Estimates, from a fitted model

# ML-estimated point of fusion [K]; ML-estimated thermal conductivity [W/(m K)]
B₃H₇C₂Se (Cc, #9): 480, 3.9
Ho₆Na₄O₂₇Te₆Zn₄: 1323, 1.1
Zr2Sn: 2208, 15
K2SeI6: 658, 0.50
Br₄CuRb₂: 665, 0.9
Zn₀.₆Ru₀.₄Bi: 843, 5.6
BaCu2: 959, 33
Cr₃S₈: 1184, 4.6
F₆K₃Sm: 1286, 1.8
CrPdGe: 1246, 4.9
Ge₂O₂₈Tc₆Zn₃: 956, 2.1
CdIn₂Se₈W₂: 1201, 1.4
Rb2NaBr3: 864, 1.2
Bi₂CaTe₄: 1070, 1.0
Br0.8I0.2: 342, 0.67
BaGe₂O₆Sr: 1630, 2.0
Mg0.97Fe0.3Ga1.68O4: 1917, 6.2
K₃Tl₁₁: 630, 18
Zr2TeS7: 1272, 2.3
AgCdSi: 838, 27
AlI₇Se: 414, 0.60
Cl₆Cs₃Sm: 1111, 0.62
Rb3FeH6: 676, 1.3
BiSr: 1368, 6.3